Estimated by a model fitted to DFT

crystal & space group & system & theory & activation energy for migration [eV] \\
\hline
SiC & P63mc & Co migration by the interstitial mechanism, 4H, charge +2 & ML-estimated r2SCAN & 2.25 \\